A fitted model's guesses for real and hypothetical materials (not first-principles results)

Compound; Symmetry; Theory; Result
rhombohedral Sr16Si2Ag4Sn; R-3m; ML-r²SCAN; plasma frequency 1.43 eV
hexagonal TiB4; P63/mmc; ML-r²SCAN; plasma frequency 3.94 eV
tetragonal TiRu5Al4; P4/mmm; ML-r²SCAN; plasma frequency 6.00 eV
triclinic ZnSi; P-1; ML-r²SCAN; plasma frequency 5.13 eV
HfW3; Immm; ML-r²SCAN; plasma frequency 5.89 eV
rhombohedral Zn2Sb5; R-3m; ML-r2SCAN, from the Fermi surface; mean plasma energy ħω_p 6.58 eV
monoclinic Li2Ag3Br8; C2/m; ML-r2SCAN+rVV10; plasma frequency 1.43 eV
Y3Si10Ir8Ru3; P-62m; ML-r²SCAN; plasma frequency 2.95 eV
monoclinic AlSnP2; C2/m; ML-r²SCAN; plasma frequency 3.95 eV
Zr3Ti3Ga2N2; C2/m; ML-r2SCAN, from the Fermi surface; mean plasma energy ħω_p 2.45 eV
tetragonal Ti4FeCo5; P4/mmm; ML-r²SCAN; plasma frequency 3.78 eV
tetragonal NbMoSe; P4/nmm; ML-r2SCAN+rVV10; plasma frequency 3.77 eV
monoclinic Mg3Zr8FeSn12; P2/m; ML-r²SCAN; plasma frequency 2.63 eV
Nb2FeP; P21/m; ML-r²SCAN; plasma frequency 2.35 eV
Y2TiIr4P3; P-4m2; ML-r²SCAN; plasma frequency 2.40 eV
ZrNi5B2; P21/m; ML-r²SCAN; plasma frequency 3.00 eV